Within ML-r2SCAN, Ti₃CrZn₂ (space group P-3m1, No. 164) is found to have a Drude plasma energy ħΩ_p of 2.44 eV. Within ML-r2SCAN+U, Ni₃GeV₄O₁₆ (space group C2/m, No. 12) is found to have a shear modulus G of 58 GPa. Na₃B₇O₁₂ (space group F-43c, No. 219) was studied in ML-r2SCAN, where its effective mass of electrons equals 0.64 m0. AlP(100) (F-43m) on top of Ta₂O₅(110) (C2/c), coincidence cell 2 was studied in ML-r2SCAN+rVV10 with HSE06 band edges, where its VBM of AlP relative to Ta₂O₅ equals 2.85 eV. Within ML-r2SCAN, KYTiO₄ (space group P4/nmm, No. 129) is found to have a hole mass of 3.9 m0. Within ML-r2SCAN+rVV10, the (01-111) surface of Sb₂S₃ (antimony sulfide) (space group R-3m, No. 166) (from the bulk band edges) is found to have an IP of 5.01 eV. Within ML-r2SCAN+U, Sr₂NiRuO₆ (space group Fm-3m, No. 225) is found to have a shear modulus G of 72 GPa. Within ML-r2SCAN+rVV10 with HSE06 band edges, monolayer PdS2 on NiSi2(110) (remark: this method failed a lab check) is found to have a φ_Bn of 0.68 eV.